Output of a DFT surrogate for materials that may not exist:

- lanthanum tantalum oxide (LaTaO₄) [P2₁/c, No. 14], Ta-site vanadium: ML-r²SCAN, against HSE06's band edges ionisation energy of the defect's deepest level with respect to the closer band edge 1.86 eV
- Cs₂Mn(BO₃)₂ [C2/m, No. 12], T = 300 K: ML-r²SCAN+U frequency at which the normalised accumulated lattice thermal conductivity reaches 90% 308 cm^-1